Properties predicted by machine learning for materials that may not exist (not first-principles results):

When PrH2 (111) deposited on Sr2Ta2O7 (010) is calculated with ML-r2SCAN+rVV10 (remark: this method failed a lab check), the separation work is 1.0 J/m^2. When CuSe2 (001) deposited on Al2Ge2O7 (100) is calculated with ML-r2SCAN+rVV10 (remark: this method failed a lab check), the separation work is 0.4 J/m^2. We ran ML-r2SCAN+rVV10 on LaYO3 (100) deposited on SnO2 (110) (remark: this method failed a lab check) and found that its separation work is 2.1 J/m^2. We ran ML-r2SCAN+rVV10 on I4/mmm In(001) on P63/mmc Ti2GaN(0001), fit 3 (remark: this method failed a lab check) and found that its separation work is 3.1 J/m^2. We ran ML-r2SCAN+rVV10 on ZrSi2 (010) deposited on CdCl2 (0001) (remark: this method failed a lab check) and found that its separation work is 0.8 J/m^2. We ran ML-r2SCAN+rVV10 on Fm-3m RbH(110) on Cmc21 Zn2PN3(100) (remark: this method failed a lab check) and found that its separation work is 1.0 J/m^2. We ran ML-r2SCAN+rVV10 on YGe3 (010) deposited on Tb (10-11) (remark: this method failed a lab check) and found that its separation work is 3.7 J/m^2. When Pnma TiSi(001) on P63/mmc Hf3Al3C5(0001) is calculated with ML-r2SCAN+rVV10 (remark: this method failed a lab check), the separation work is 2.6 J/m^2.